{"compound": "(104) PtLuLa surface", "space_group": "P4/nmm, tetragonal", "method": "ML-r²SCAN", "work function [eV]": 2.99}